ML estimates for materials that may not exist (not first-principles results).

Compound  System  Theory  Impurity solution energy relative to its pure element [eV]
bcc Ta  isolated La solute atom  ML-DFT-r2SCAN  2.89
bcc Cu  isolated Pb solute atom  ML-DFT-r2SCAN  1.66